amorphous Ni77Ta15B8 by ML-r2SCAN meta-GGA (remark: a learned potential made the glass) => density 10.84 g/cm³
selenium in iridium at 750 K by ML-r2SCAN meta-GGA => free energy of segregation to grain boundaries -1.37 eV
TmMo<sub>2</sub>SbO<sub>9</sub> (space group #15) by ML-r2SCAN meta-GGA => electronic permittivity 3.84
Sr<sub>2</sub>C<sub>6</sub>H<sub>4</sub>O<sub>8</sub>W<sub>2</sub>·2H<sub>2</sub>O (space group #2) by ML-r²SCAN+rVV10 (remark: without LO-TO splitting) => highest zone-center phonon frequency 3287 cm-1
Na<sub>2</sub>BeSiSe<sub>4</sub> (space group #121), sodium vacancy (V<sub>Na</sub>) by ML-r²SCAN with HSE06 band edges (remark: further charges may be stable) => transition level above valence band (0/-1) 0.39 eV
barium silver sulfide (BaAg<sub>4</sub>S<sub>3</sub>) (space group #63) by ML-r²SCAN+rVV10 (remark: without LO-TO splitting) => highest zone-center phonon frequency 285 cm-1
cubic Al (111) contact to monoclinic LaTaO<sub>4</sub> (001), coincidence cell 2 by ML-r²SCAN+rVV10 with HSE06 band edges (remark: this method failed a lab check) => electron barrier 0.77 eV
SrTiO3/Ca0.5Pb0.5Sn0.5Ti0.5O3 on SrTiO3(001) by an ML model of a dielectric-dependent hybrid with spin–orbit coupling (remark: this method failed a lab check) => hole barrier from the first layer into the second -0.94 eV
intermetallic Y<sub>18</sub>Ag<sub>3</sub>Pd<sub>24</sub>W (space group #62) by ML-r2SCAN meta-GGA => estimated band gap 0.00 eV
barium magnesium phosphide (BaMg<sub>2</sub>P<sub>2</sub>) (space group #115) by ML-r²SCAN and r²SCAN+rVV10 => electronic permittivity 7.27
vanadium molybdenum silicide (VMo<sub>2</sub>Si<sub>2</sub>) (space group #127), (201) facet by ML-r2SCAN meta-GGA => adsorption energy of CH3 by r2SCAN -0.02 eV
francium rubidium copper fluoride (Fr<sub>2</sub>RbCuF<sub>6</sub>) (space group #225) by ML-r2SCAN meta-GGA => mean electron effective mass 15.0 m_e